formula  symmetry  method  C44 [GPa]
KMgSO4F  C2/c, No. 15  ML-r²SCAN  27
GaMg2ScY  Imm2, No. 44  ML-r²SCAN  41